# Neural-network predictions (not simulated directly)

With ML-r²SCAN+rVV10, we obtain for Ba4Ga2CuAgTe10 in Cmc21 an electron effective mass of 0.6 m_e.

With ML-r²SCAN+rVV10, we obtain for monolayer WSi2N4 on Ti3C2Cl2 a work of adhesion W_adh for rigid separation of 0.3 J/m^2.

With ML-r²SCAN+rVV10 with HSE06 band edges, we obtain for the Sr-terminated SrHfO3(101)–Sb(0001) interface an electron barrier height of 3.8 eV.

With ML-r²SCAN+rVV10, we obtain for a P-3m1 HfS2(0001)/I4mm BaSrTi2O6(110) [perovskite (100)] junction (remark: this method failed a lab check) a work of separation (WoS) of 0.5 J/m^2.

With ML-r2SCAN meta-GGA, we obtain for B9Cu45Fe28Si18 amorphous alloy (remark: a learned potential made the glass) a ρ of 7.3 g/cm3.

Calculations on the interface of Sr0.5Pb0.5TiO3 with BiIn0.5Y0.5O3 on a (001) BiIn0.5Y0.5O3 substrate with an ML model of a dielectric-dependent hybrid+SOC (remark: this method failed a lab check) yield a valence band offset E_v(Sr0.5Pb0.5TiO3) − E_v(BiIn0.5Y0.5O3) of 0.1 eV.

With ML-r²SCAN+rVV10 with HSE06 band edges, we obtain for a Pm-3m Sr3SnO(110)/Fm-3m SrTe(100) heterostructure, coincidence cell 2 a valence band offset E_v(Sr3SnO) − E_v(SrTe) of 2.5 eV.

Calculations on an I41md NbAs(101)/I4/mmm NbGa3(001) junction, coincidence cell 2 with ML-r²SCAN+rVV10 (remark: this method failed a lab check) yield a work of separation (WoS) of 2.8 J/m^2.